Machine-learning estimates, not calculations

Within surrogate HSE06, the K-Lu pair (K_Hf–Lu_Hf) in monoclinic hafnia is found to have a complex binding energy (neutral pair from neutral constituents, positive = bound) of 1.02 eV.

Within surrogate HSE06, Ga on Al's site next to Sr on Al's site in theta-Al2O3 (C2/m) is found to have a complex binding energy ((Ga_Al–Sr_Al)^{1+} formed from Ga_Al^{0} + Sr_Al^{1+}, positive = bound) of 0.05 eV.